1. BaSc2Te4 in Pnma: ML-r2SCAN+rVV10 shifted to the HSE06 gap RI at 589 nm 3.75
2. FeC8 in P6/mmm: ML-DFT-r2SCAN net magnetization 0.004 T